Approximate values from a learned model for materials that may not exist (not calculations):

[ML-r2SCAN with HSE06 band edges] Ba4MgSi2N6 (Fddd), P on the Si site (PSi), under the most favorable growth conditions for the defect (remark: further charges may be stable): formation energy with Fermi level in mid gap = -0.4 eV
[ML-r2SCAN+rVV10] Rb2CoVS4 (Fddd): predicted band gap = 0.4 eV
[ML-r2SCAN+rVV10] non-crystalline As3P5Te6Se86 (remark: a learned potential made the glass): formation energy = 0.1 eV/atom
[ML-r2SCAN with HSE06 band edges] WNi4 on top of InGaP2(110) (remark: this method failed a lab check): electron barrier = 0.9 eV
[ML-HSE06] TbBi2O4Br (P4/mmm), S on O's site (remark: further charges may be stable; 4f levels left out): transition level above valence band (+1/0) = 0.7 eV
[ML-r²SCAN] CsLa2ZnTe4I (I4/mcm): formation energy = -1.5 eV per atom
[ML-r2SCAN+rVV10] Gd2Ga2Br (P6_3/mmc), (10-11) surface plane: work function = 3.5 eV
[ML-RPBE] Ba3In8Sn3 (Immm), (114) surface: adsorption energy of HCOO by RPBE = -1.9 eV